Estimates for ideal, clean interfaces

With surrogate r2SCAN+rVV10, we obtain for Pm-3m ErMg(111) on P63/mmc Ti2GaN(10-11) an interface separation energy of 2.68 J/m^2.
With surrogate r2SCAN+rVV10, we obtain for AcOCl(001)/CaIn2P2(10-10) an interface separation energy of 0.2 J/m^2.
With surrogate r2SCAN+rVV10, we obtain for P63/mmc Pt2Si3(0001) on C2/m Hf2Te(100) an interface separation energy of 2.45 J/m^2.
With surrogate r2SCAN+rVV10, we obtain for YH2(110)/InF3(01-12) (remark: this method failed a lab check: work of separation) an interface separation energy of 3.26 J/m^2.